formula  space group  theory  longitudinal sound velocity vL [km s⁻¹]
tetragonal Fr4SiON2  I4/mmm  ML-r2SCAN meta-GGA  2.64
CdLu2GaF8  C2/m  ML-r2SCAN meta-GGA  3.93
tetragonal MgZr4Pt  P4/mmm  ML-r2SCAN meta-GGA  4.41
orthorhombic Al4AsS2  Cmcm  ML-r2SCAN meta-GGA  5.82
cubic Sr3Y4Al4  I-43m  ML-r2SCAN meta-GGA  4.42
monoclinic KSc(SO4)2  C2/m  ML-r²SCAN+rVV10  4.77
Sr5V3O12F  P63/m  ML-r2SCAN meta-GGA  5.35
monoclinic ordered AgBTe0.5S1.5  C2  ML-r2SCAN meta-GGA  4.71